Surrogate-model predictions

[ML-estimated r²SCAN+rVV10] Pm-3m LuMg(100) on P2/c YTaO4(001) (remark: this method failed a lab check: work of separation): work of separation = 2.7 J/m²
[ML-estimated r²SCAN+rVV10] SrPd2 (111) (Fd-3m) deposited on Cr3Si (111) (Pm-3n): work of separation = 2.6 J/m²